Estimates for ideal, clean interfaces

formula & theory & remark & work of separation [J/m²] \\
\hline
MnO$_{2}$(101) covered by La$_{2}$Si$_{2}$O$_{7}$(001) & ML-predicted r²SCAN+rVV10 & - & 1.71 \\
TaB$_{2}$(0001) covered by SrNbO$_{3}$(100) & ML-predicted r²SCAN+rVV10 & - & 2.86 \\
Ca$_{4}$P$_{2}$O(110) covered by Er$_{2}$O$_{2}$Se(0001) & ML-predicted r²SCAN+rVV10 & - & 0.64 \\
BaMg$_{2}$Sb$_{2}$(0001) covered by Cu$_{2}$GeTe$_{3}$(121) & ML-predicted r²SCAN+rVV10 & this method failed a lab check: work of separation & 0.61 \\